Estimates from a network trained on simulations for real and hypothetical materials (not first-principles results):

Formula	Symmetry	Theory	Electron band mass [m_0]
Cs2Pt(CAs)4Cl2	C2/c	ML-DFT-r2SCAN	0.78
ZnCd2SeS2	Cmc21	ML-r2SCAN+rVV10	0.157
orthorhombic KFePO₄·6H₂O	Imm2, No. 44	ML-r2SCAN+U	0.52
orthorhombic Ca₃CoN₃	Cmcm, No. 63	ML-DFT-r2SCAN	2.22
H28C24Se2N4O11	P-1	ML-r2SCAN+rVV10	10.3
tetragonal ZnSiTeO₆	P4₂nm, No. 102	ML-r2SCAN, without spin-orbit coupling, over all directions	0.35
LaGaOSe2	Pbcm	ML-DFT-r2SCAN	0.66
tetragonal Ag₂MnSiSe₄	I4̄2m, No. 121	ML-r2SCAN+rVV10	0.196
orthorhombic LaWN₃	Pmc2₁, No. 26	ML-DFT-r2SCAN	0.61
tetragonal SrCaAgF₅	P4/nmm, No. 129	ML-DFT-r2SCAN	0.66
Lu2Nb2V2O11	Pm	ML-r2SCAN+U	4.0
tetragonal Sr₃Lu₄ZrCO₁₃	P4, No. 75	ML-r2SCAN+rVV10	1.31
tetragonal Al₂GeSb₂	P4̄2m, No. 111	ML-r2SCAN+rVV10	0.261
trigonal BaTe₂O₅	P3m1, No. 156	ML-DFT-r2SCAN	0.93
orthorhombic Ti₂GeO₆	Ibam, No. 72	ML-r2SCAN+rVV10	3.6
orthorhombic BaLi₆MnFe₄F₁₉	Pbcm, No. 57	ML-r2SCAN+U	19.3